{"formula": "LiZrTeS2", "sg": "P21", "xc": "ML-r2SCAN + spin-orbit coupling", "VB spin splitting [meV]": 6.65}
{"formula": "Ba2CdWO6", "sg": "Fm-3m", "xc": "ML-r2SCAN + spin-orbit coupling", "VB spin splitting [meV]": 0.00}
{"formula": "NaCdBS3", "sg": "Cc", "xc": "ML-r2SCAN + spin-orbit coupling", "VB spin splitting [meV]": 2.02}
{"formula": "Tl3Ga9O2Te13", "sg": "P-6", "xc": "ML-r2SCAN + spin-orbit coupling", "VB spin splitting [meV]": 0.51}
{"formula": "ordered Hg0.5Cd0.5S", "sg": "Pna21", "xc": "ML-r2SCAN + spin-orbit coupling", "VB spin splitting [meV]": 0.12}
{"formula": "CaSiP2", "sg": "C2/c", "xc": "ML-r2SCAN + spin-orbit coupling", "VB spin splitting [meV]": 0.00}
{"formula": "francium cerium fluoride (Fr3CeF7)", "sg": "Cm", "xc": "ML-r2SCAN + spin-orbit coupling", "VB spin splitting [meV]": 11.64}
{"formula": "La2H24Cd2N22O8", "sg": "P-1", "xc": "ML-r2SCAN + spin-orbit coupling", "VB spin splitting [meV]": 0.00}
{"formula": "potassium calcium magnesium fluoride (K3Ca2MgF9)", "sg": "P-3m1", "xc": "ML-r2SCAN + spin-orbit coupling", "VB spin splitting [meV]": 0.00}
{"formula": "barium cerium oxide (Ba3Ce2O7)", "sg": "I4/mmm", "xc": "ML-r2SCAN + spin-orbit coupling", "VB spin splitting [meV]": 0.00}
{"formula": "manganese nickel fluoride (Mn2NiF6)", "sg": "Immm", "xc": "ML-r2SCAN + spin-orbit coupling", "VB spin splitting [meV]": 0.00}
{"formula": "RaNb2V2O11", "sg": "R-3m", "xc": "ML-r2SCAN + spin-orbit coupling", "VB spin splitting [meV]": 0.00}
{"formula": "CaPt(PO4)2", "sg": "P-3", "xc": "ML-r2SCAN + spin-orbit coupling", "VB spin splitting [meV]": 0.00}
{"formula": "zirconium nickel bismuth antimonide (Zr3Ni4Bi2Sb2)", "sg": "I-42m", "xc": "ML-r2SCAN + spin-orbit coupling", "VB spin splitting [meV]": 21.94}
{"formula": "Al2TeS2", "sg": "I41md", "xc": "ML-r2SCAN + spin-orbit coupling", "VB spin splitting [meV]": 1.31}
{"formula": "CaZn(TeO3)2", "sg": "C2/c", "xc": "ML-r2SCAN + spin-orbit coupling", "VB spin splitting [meV]": 0.00}
{"formula": "Cs2Zr8Ag2CCl24", "sg": "Cc", "xc": "ML-r2SCAN + spin-orbit coupling", "VB spin splitting [meV]": 0.42}
{"formula": "CuC5N2H5I", "sg": "P-1", "xc": "ML-r2SCAN + spin-orbit coupling", "VB spin splitting [meV]": 0.01}
{"formula": "C4H4CuIN2Ti", "sg": "P-1", "xc": "ML-r2SCAN + spin-orbit coupling", "VB spin splitting [meV]": 0.00}
{"formula": "Rb2Ag2HfSe4", "sg": "C222", "xc": "ML-r2SCAN + spin-orbit coupling", "VB spin splitting [meV]": 14.60}
{"formula": "C14H14AgN5O3", "sg": "P2/c", "xc": "ML-r2SCAN + spin-orbit coupling", "VB spin splitting [meV]": 0.00}
{"formula": "sodium calcium palladium selenide (Na2CaPd2Se6)", "sg": "Fmmm", "xc": "ML-r2SCAN + spin-orbit coupling", "VB spin splitting [meV]": 0.00}
{"formula": "Na4Be3(PO4)3F", "sg": "P-43n", "xc": "ML-r2SCAN + spin-orbit coupling", "VB spin splitting [meV]": 0.00}
{"formula": "CoTeO3", "sg": "Pbca", "xc": "ML-r2SCAN + spin-orbit coupling", "VB spin splitting [meV]": 0.00}